ML estimates for real and hypothetical materials (not first-principles results)

Within ML-r²SCAN, Mg2CoRh in P4/mmm is found to have a ρλ of 14.4 ×10⁻¹⁶ Ω m². Within ML-r²SCAN, CaAlSn5 in P-3m1, trigonal is found to have a ρλ of 20.6 ×10⁻¹⁶ Ω m². BaMnMg in P1, triclinic was studied in ML-r²SCAN, where its ρλ equals 49.5 ×10⁻¹⁶ Ω m². Y6Co2Ge2As6P3 in P31m, trigonal was studied in ML-r²SCAN, where its ρλ equals 48.4 ×10⁻¹⁶ Ω m². Within ML-r²SCAN, RhPt3Ag4 in Immm, orthorhombic is found to have a ρλ of 11.3 ×10⁻¹⁶ Ω m². Within ML-r²SCAN, Ce6Y6Ag2S23 in R3m, rhombohedral is found to have a ρλ of 223 ×10⁻¹⁶ Ω m². HfSc3Ru4 in Pmmm, orthorhombic was studied in ML-r²SCAN, where its ρλ equals 8.3 ×10⁻¹⁶ Ω m². Co5Al in Amm2, orthorhombic was studied in ML-r²SCAN, where its ρλ equals 9.5 ×10⁻¹⁶ Ω m². Within ML-r²SCAN, Er8Sc8Re2Hg2Ru3 in Pnma is found to have a ρλ of 38.3 ×10⁻¹⁶ Ω m². Zr4PdCu3 in Cm was studied in ML-r²SCAN, where its ρλ equals 22.9 ×10⁻¹⁶ Ω m². Ba3In5AgSn3Au7 in Imm2, orthorhombic was studied in ML-r²SCAN, where its ρλ equals 21.0 ×10⁻¹⁶ Ω m². YPt5Sn2 in I4/mmm, tetragonal was studied in ML-r²SCAN, where its ρλ equals 21.2 ×10⁻¹⁶ Ω m². Within ML-r²SCAN+rVV10, Ba2Mg3Sb3 in Pccm, orthorhombic is found to have a ρλ of 67 ×10⁻¹⁶ Ω m². Within ML-r²SCAN, Mg9V2In9Co2Ge3 in P-4, tetragonal is found to have a ρλ of 37.5 ×10⁻¹⁶ Ω m². Within ML-r²SCAN, Zr2Si3 in Fdd2, orthorhombic is found to have a ρλ of 42.9 ×10⁻¹⁶ Ω m². WPt6Pd in P4/mmm, tetragonal was studied in ML-r²SCAN, where its ρλ equals 11.3 ×10⁻¹⁶ Ω m².